Estimates, from a fitted model

Columns: ML-estimated band gap [electronvolts]; ML-estimated volume per atom V₀ [Å³/atom]; ML-estimated melting point [K]
Br7La2Tl: 4.32, 32.6, 887
NaP3Si2: 1.98, 20.6, 1273
Cs2SeI5.4Br0.6: 1.33, 42.4, 695
Li0.95Zn0.05Sn1.89Ga0.11N3: 2.02, 13.14, 1502
Ga1.91Cu0.09Se2.65: 1.97, 24.5, 1253
Sn0.412Ge0.618Te (Fm-3m): 0.38, 29.1, 856
BHoSe8V2: 1.01, 23.4, 1136
BiPS: 0.85, 24.4, 827
In0.4Ga0.6Sb: 0.41, 30.7, 838
Na0.2Tl1.8O: 1.35, 22.2, 800
KN3Si2: 5.27, 11.67, 1824
Al0.08Cd0.92Sb0.1Te0.9: 1.34, 32.9, 1149
GeKMg2P2Sb: 1.28, 25.7, 1122
Ba2AlNb0.5Ta0.5O6: 3.96, 12.89, 2182
P2S3Se3Sn: 1.91, 24.4, 771
Mo0.21Pd0.79S2: 1.12, 20.3, 976
Mg0.8Be0.2Te: 3.39, 30.5, 1333
N5Si3Sm: 4.25, 11.60, 2063
Mo0.73W0.27S0.28Se1.72: 1.63, 19.90, 1439
BiCl6NaRb2: 3.19, 30.5, 844
La3Ga0.02In0.98Ge0.5S7: 2.57, 24.1, 1561
KIn(SnSe3)2: 1.82, 29.7, 915
KO10Te4Y: 3.70, 16.90, 1115
AgAlRb2Te4: 1.38, 35.7, 897